About these data: all values are estimated by a machine-learned model of the named method and are neither calculated nor measured. Some random noise has been added.

In the case of the vanadium interstitial sitting between the C49-TiSi2 (C49) film and the SiGe(110) surface (remark: an idealized interface), the interface segregation energy (referenced to the dopant inside the semiconductor, negative if the best interface site attracts it) from ML-predicted r2SCAN is -2.32 eV.
For an interface between HfZn2 and Si(001) containing an extra Mn atom between lattice sites (remark: an idealized interface), the ML-predicted r2SCAN minimum segregation energy (interface minus semiconductor interior, at the most favourable site) is -2.1 eV.
Based on ML-predicted r2SCAN, the best-site segregation energy for an interstitial S atom at the junction of amorphous Y0.9Hf0.1O1.55 and SiGe3(001) (remark: an idealized interface; a learned potential made the glass) is estimated at -0.8 eV.
For the segregation energy (best interface site versus semiconductor bulk, negative values favour pile-up) for an interface between Cr (bcc) and Si(001) containing the Mg-on-Si substitution (remark: an idealized interface), the ML-predicted r2SCAN value is -3.13 eV.
The interface segregation energy (referenced to the dopant inside the semiconductor, negative if the best interface site attracts it) that ML-predicted r2SCAN assigns to the Ta interstitial at the plane of contact between ZrNi3 (relaxed from COD 1523228) and Ge(001) (remark: an idealized interface) is -2.64 eV.
Q: What is the ML-predicted r2SCAN segregation energy (minimum dopant energy over interface sites minus its energy within the semiconductor) for In at a site normally held by Si located at the Si(110)/VN (rock salt) boundary (remark: an idealized interface)? A: about -0.8 eV.
In the ML-predicted r2SCAN description of the Ta interstitial at the interface that Si(001) forms with amorphous Y0.8Al0.2O1.5 (remark: an idealized interface; a learned potential made the glass), the interface segregation energy (referenced to the dopant inside the semiconductor, negative if the best interface site attracts it) is -1.1 eV.
With the ML-predicted r2SCAN functional, the segregation energy for the Al-on-Si substitution at the plane of contact between Rh2Si and Si(111) (remark: an idealized interface) works out to about -1.3 eV.
With ML-predicted r2SCAN, the solute segregation energy (energy with the dopant at its preferred interface site less that with it in the semiconductor) for Sb substituting for Si in the interfacial region of Sc2Pt (relaxed from COD 2106085)/Si(110) (remark: an idealized interface) is -0.9 eV.
Modelling an extra Cu atom between lattice sites at the interface of amorphous HfTiO4 on Si(001) (remark: an idealized interface; a learned potential made the glass) with ML-predicted r2SCAN, one finds that the best-site segregation energy (interface minus semiconductor interior) is -0.1 eV.
The short answer is that the ML-predicted r2SCAN dopant segregation energy (best interface site relative to the semiconductor interior, negative if the interface is preferred) for Se at a site normally held by Si at the buried interface of amorphous Ti0.6Zn0.4O1.6-covered SiGe(001) (remark: an idealized interface; a learned potential made the glass) is -1.2 eV.
For the dopant segregation energy (positive if the dopant prefers the semiconductor interior to every interface site) for interstitial Mn placed at the amorphous Si0.6Ca0.4O1.16N0.29-on-SiGe(001) interface (remark: an idealized interface; a learned potential made the glass), the ML-predicted r2SCAN value is about -0.1 eV.
For reference, the ML-predicted r2SCAN interface segregation energy for an interface between amorphous Hf0.5Zr0.5O1.45N0.36 and Si(001) containing the Zr_i defect (remark: an idealized interface; a learned potential made the glass) is about -4.47 eV.
[ML-predicted r2SCAN] The interfacial dopant segregation energy for an extra Pt atom between lattice sites located at the Ge(111)/Ni3Ge boundary (remark: an idealized interface) is about -1.6 eV.
Our ML-predicted r2SCAN estimate of the solute segregation energy (energy with the dopant at its preferred interface site less that with it in the semiconductor) for the Ga-on-Si substitution at the interface of V3Si on Si(110) (remark: an idealized interface) is -0.90 eV.
